YPt₂(110) [Fd3̄m] grown on SmSF(001) [P4/nmm]; ML-r2SCAN+rVV10 (remark: this method failed a lab check); work of separation: 1.5 J m⁻²